Surrogate-model predictions

When the (Sn_Ga–F_i) defect complex in gallium arsenide is calculated with ML-predicted HSE06, the E_bind (energy cost of separating the pair) for neutral pair from neutral constituents is 1.64 eV. When a vanadium atom occupying a Ge lattice site paired with a H interstitial in zinc blende GeSi in F-43m (ordered alloy structure) is calculated with ML-HSE06, the E_bind (energy cost of separating the pair) for p-type limit, E_F = E_v is 0.1 eV. We ran ML-estimated HSE06 on the (v_Hf–v_Hf) defect complex in monoclinic hafnium oxide and found that its E_bind (energy cost of separating the pair) for v_Hf′′ + v_Hf′′ -> (v_Hf-v_Hf)′′′′ is 1.39 eV. We ran surrogate HSE06 on Ba on Hf's site next to Lu on Zr's site in HfZrO4 in Pc (an ordered alloy) and found that its E_bind (energy cost of separating the pair) for Ba_Hf^{•} + Lu_Zr^{×} -> (Ba_Hf-Lu_Zr)^{•} is 0.42 eV. When interstitial H next to interstitial Li in diamond cubic Si in Fd-3m is calculated with ML-predicted HSE06, the E_bind (energy cost of separating the pair) for H_i′ + Li_i^{•} -> (H_i-Li_i)^{×} is 1.09 eV. We ran ML-predicted HSE06 on the (Sn_In–Ti_In) defect complex in CuAu-type As2GaIn (ordered alloy structure) and found that its E_bind (energy cost of separating the pair) for neutral pair from neutral constituents is -0.27 eV. When the (Mo_W–Zn_W) defect complex in 2H-tungsten diselenide in P63/mmc is calculated with ML-HSE06, the E_bind (energy cost of separating the pair) for neutral pair from neutral constituents is 0.04 eV. We ran surrogate HSE06 on the (F_O–N_i) defect complex in zinc oxide and found that its E_bind (energy cost of separating the pair) for n-type limit, E_F = E_c is 1.16 eV. When the (Si_O–v_O) defect complex in rutile tin dioxide is calculated with ML-estimated HSE06, the E_bind (energy cost of separating the pair) for neutral pair from neutral constituents is 1.82 eV. We ran surrogate HSE06 on the (Mn_Ga–Ni_Ga) defect complex in gallium nitride and found that its E_bind (energy cost of separating the pair) for neutral pair from neutral constituents is 0.56 eV. We ran surrogate HSE06 on the (Al_Ga–Si_O) defect complex in beta-gallium oxide and found that its E_bind (energy cost of separating the pair) for neutral pair from neutral constituents is -0.24 eV. When the (W_Si–v_O) defect complex in zircon (ZrSiO4) is calculated with ML-HSE06, the E_bind (energy cost of separating the pair) for E_F = E_v + E_g/2 is 1.45 eV.